Surrogate-model predictions

With ML-r2SCAN+rVV10, we obtain for C2/m TaTe2(20-1) on Pm-3m NbRh3(111) an interfacial work of separation of 1.82 J/m^2.